Estimated by a model fitted to DFT

3C-silicon carbide (No. 216), vacancy-mediated O diffusion on the Si sublattice, charge state +2 by estimated HSE06 => migration barrier 7.36 eV
Al2O3 (C2/m), Sn migration by the interstitial mechanism, θ-phase, charge +2 by surrogate HSE06 => migration barrier 1.2 eV